Surrogate-model predictions

Q: What does ML-predicted r2SCAN+rVV10 give for cubic YPo(100) on top of HfO2(001) (Pbca) (remark: this method failed a lab check: work of separation)?
A: The work of separation W_sep is 1.33 J/m².

Task: estimate the ML-predicted r2SCAN+rVV10 result for hexagonal BaAg5(10-10) on top of tetragonal ZrS(001).
Answer: work of separation W_sep 0.87 J/m²

Q: What does ML-predicted r2SCAN+rVV10 give for tetragonal NiF2(110) on top of cubic KCl(100)?
A: The work of separation W_sep is 0.4 J/m².

Q: What does ML-predicted r2SCAN+rVV10 give for bcc W(100) on top of cubic CaTe(100) (remark: this method failed a lab check: work of separation)?
A: The work of separation W_sep is 1.78 J/m².

Task: estimate the ML-predicted r2SCAN+rVV10 result for P4/mmm PdHg(110) on Im-3m Mo(100).
Answer: work of separation W_sep 3.15 J/m²

Q: What does ML-predicted r2SCAN+rVV10 give for tetragonal TaO2(101) on top of D022 NbGa3(101)?
A: The work of separation W_sep is 2.33 J/m².

Q: What does ML-predicted r2SCAN+rVV10 give for O-terminated PtCoO2(0001) (delafossite type) with a Sb(0001) overlayer (remark: this method has passed no lab check, and failed one on pairs that react)?
A: The work of separation W_sep is 1.45 J/m².

Task: estimate the ML-predicted r2SCAN+rVV10 result for Fm-3m DyH2(111) on R-3m Ba3As2O8(0001) (remark: this method failed a lab check: work of separation).
Answer: work of separation W_sep 0.41 J/m²

Task: estimate the ML-predicted r2SCAN+rVV10 result for C49 ZrSi2(010) on top of orthorhombic Nb2C(100).
Answer: work of separation W_sep 3.74 J/m²

Task: estimate the ML-predicted r2SCAN+rVV10 result for Fm-3m Al(111) on Pm-3m Fe4N(111).
Answer: work of separation W_sep 4.23 J/m²

Task: estimate the ML-predicted r2SCAN+rVV10 result for YF3(001) (β-YF3 type) with a Ga(010) overlayer (remark: this method failed a lab check: a work of adhesion's change between two substrates).
Answer: work of separation W_sep 0.45 J/m²

Task: estimate the ML-predicted r2SCAN+rVV10 result for rhombohedral Pt3Te4(0001) on top of cubic BeSe(110) (remark: this method failed a lab check: work of separation).
Answer: work of separation W_sep 0.25 J/m²